a-SiAsS (atomic ratio Si:As:S = 52:32:16) by ML-r2SCAN+rVV10 (remark: a learned potential made the glass) -> formation energy -0.07 eV per atom
Co89P8B3 amorphous alloy by ML-DFT (r2SCAN) (remark: a learned potential made the glass) -> formation energy 0.03 eV per atom